Machine-learning estimates, not calculations

{"formula": "cubic GaAs(110) on a tetragonal PrOCl(001) substrate", "xc": "surrogate r2SCAN+rVV10", "work of separation [J/m²]": 0.24}
{"formula": "cubic Cu3Au(111) on a tetragonal NbPd3(101) substrate", "xc": "surrogate r2SCAN+rVV10", "work of separation [J/m²]": 3.55}
{"formula": "cubic Cs(100) on a hexagonal Zr5Al3C(10-10) substrate", "xc": "surrogate r2SCAN+rVV10", "work of separation [J/m²]": 0.9}
{"formula": "tetragonal Nb5Ge3(101) on a tetragonal Ti3Ge(101) substrate", "xc": "surrogate r2SCAN+rVV10", "work of separation [J/m²]": 4.17}
{"formula": "Pm-3m HoHg(111) on Pm-3m TiIr3(100)", "xc": "surrogate r2SCAN+rVV10", "work of separation [J/m²]": 3.98}
{"formula": "orthorhombic InI(010) on a trigonal Rb2PtC2(10-10) substrate", "xc": "surrogate r2SCAN+rVV10", "work of separation [J/m²]": 0.4}
{"formula": "cubic ScAs(100) on a cubic PrPt2(111) substrate", "xc": "surrogate r2SCAN+rVV10", "work of separation [J/m²]": 2.13}
{"formula": "cubic Cs(110) on a trigonal SrMg2As2(0001) substrate", "xc": "surrogate r2SCAN+rVV10", "remark": "this method failed a lab check: work of separation", "work of separation [J/m²]": 0.28}